Surrogate-model predictions

With ML-predicted HSE06, we obtain for the Li_Hf-Se_O pair in monoclinic HfO2 [P21/c] a binding energy evaluated at the conduction band's bottom of 1.09 eV.
Calculations on a Cl atom at an interstitial site beside Ag in place of one Si atom in 3C-SiC with surrogate HSE06 yield a pair binding energy (Ag_Si(-1) + Cl_i(+1) → Ag_Si–Cl_i(0)) of 1.44 eV.
With ML-HSE06, we obtain for the Y-on-Zr substitution with a single C atom replacing Zr as its nearest neighbour in baddeleyite (ZrO2) a Fermi-level-dependent binding energy at the host's own trapped hole's level of 0.84 eV.
With estimated HSE06, we obtain for the N_Ga-H_i complex in wurtzite GaN [P63mc] a Fermi-level-dependent binding energy at the conduction band's bottom of 2.59 eV.
With ML-estimated HSE06, we obtain for a Cu atom at an interstitial site beside an Y atom occupying an In site in bixbyite In2O3 [Ia-3] an energy lowering upon pairing, Y_In(0) + Cu_i(+3) → Y_In–Cu_i(+3) of 0.13 eV.
With ML-predicted HSE06, we obtain for a single In atom replacing Ge with a single Mo atom replacing Ge as its nearest neighbour in diamond-cubic Ge [Fd-3m] a pair binding energy at total charge 0 of 0.62 eV.
With ML-HSE06, we obtain for a complex of N substituting for O and a Be atom at an interstitial site in θ-Al2O3 a binding energy for N_O(-1) + Be_i(0) → N_O–Be_i(-1) of 0.33 eV.
Calculations on a vacancy of Te next to interstitial C in zinc-blende CdTe [F-43m] with estimated HSE06 yield an energy released by the reaction v_Te(+2) + C_i(0) → v_Te–C_i(+2) of 0.78 eV.
Calculations on the Ta-on-Ga substitution immediately neighbouring the B_Ga substitutional defect in monoclinic Ga2O3 with ML-HSE06 yield a defect-pair binding energy for B_Ga(0) + Ta_Ga(+2) → B_Ga–Ta_Ga(+2) of 0.32 eV.
With ML-HSE06, we obtain for substitutional Ta on the W site paired with the S interstitial at nearest-neighbour distance in bulk 2H-WS2 a Fermi-level-dependent binding energy at mid-gap of 0.31 eV.
With ML-estimated HSE06, we obtain for a complex of substitutional Sc on the Si sublattice and interstitial K in HfSiO4 [I41/amd] a stabilization energy of the pair in Sc_Si(-1) + K_i(-1) → Sc_Si–K_i(-2) of 0.06 eV.
With ML-HSE06, we obtain for interstitial H directly beside Nb at a site normally held by Zn in InGaZnO4 [P2/m] (an ordered alloy) an energy released by the reaction Nb_Zn(+1) + H_i(+1) → Nb_Zn–H_i(+2) of -0.17 eV.
With surrogate HSE06, we obtain for Al on Sn's site next to Sc on Sn's site in rutile SnO2 a fixed-charge binding energy (q = -1) of 0.45 eV.
With ML-predicted HSE06, we obtain for the nearest-neighbour configuration of La substituting for Ga and Co at an interstitial site in In0.5Ga0.5As, with In and Ga in alternate (001) planes (the real alloy is mostly random) a binding energy of the neutral pair of 0.15 eV.
With surrogate HSE06, we obtain for substitutional Y on the Si site next to Ge on the Si sublattice in β-Si3N4 a Fermi-level-dependent binding energy at mid-gap of -0.05 eV.
With surrogate HSE06, we obtain for Te on Si's site next to interstitial Na in diamond cubic Si a binding energy with pair and constituents neutral of 0.41 eV.
Calculations on the H_i defect paired with K substituting for Ge at nearest-neighbour distance in rutile GeO2 [P42/mnm] with estimated HSE06 yield a binding energy (positive if they attract) (K_Ge(+1) + H_i(+1) → K_Ge–H_i(+2)) of 0.56 eV.
Calculations on the Cu_Zr-S_O complex in Hf0.5Zr0.5O2 in hafnia's polar orthorhombic form, with Hf and Zr in alternate (001) planes with estimated HSE06 yield a Fermi-level-dependent binding energy at the host's own trapped hole's level of 2.96 eV.
Calculations on As on O's site next to N on O's site in low quartz (SiO2) with ML-estimated HSE06 yield a binding energy (positive if they attract) (As_O(-1) + N_O(-1) → As_O–N_O(-2)) of -0.59 eV.
With ML-estimated HSE06, we obtain for an extra, interstitial C atom beside an O atom occupying a C site in diamond a binding energy (positive if they attract) (O_C(+1) + C_i(0) → O_C–C_i(+1)) of 4.61 eV.
With estimated HSE06, we obtain for the Ta_B substitutional defect and one Cl atom in an interstitial position on neighbouring sites in bulk hexagonal BN a binding energy (positive if they attract) (Ta_B(0) + Cl_i(0) → Ta_B–Cl_i(0)) of 2.47 eV.